Li3NaRb2O3 (space group P6_3/mmc) by ML-optB86b-vdW => energy of formation -1.49 eV/atom
Si0.75Ge0.125Sn0.125/Si0.75Ge0.25 on Si0.59375Ge0.40625(001) by ML-HSE06+SOC (remark: this method failed a lab check) => hole barrier from the first layer into the second 0.27 eV
Y3Sc2Al3O12 garnet by ML-DFT (r2SCAN) => hole mass 3.4 m_e
Sn3O4 (space group Pbam), (320) surface, from the bulk band edges by ML-DFT (r2SCAN) => ionization energy 5.29 eV
cubic KMnF3(110)/tetragonal Cu2S(101) by ML-r2SCAN+rVV10 with HSE06 band edges => valence offset (film less substrate) -1.59 eV
Nb2Ba4O9 (space group P6_3/m), Zr_Nb, under the most favorable growth conditions for the defect by ML-r2SCAN with HSE06 band edges (remark: further charges may be stable) => formation energy with Fermi level in mid gap -0.54 eV
CrO3 (space group P212121), (001) surface by an ML model of the study of adsorption in HSE06+D4 (starting from r2SCAN's structures) => adsorption energy of H by HSE06+D4 -1.37 eV
P-43m Cu3TaTe4(100) on Fd-3m MgAl2O4(100) by ML-r2SCAN+rVV10 with HSE06 band edges => valence offset (film less substrate) 3.65 eV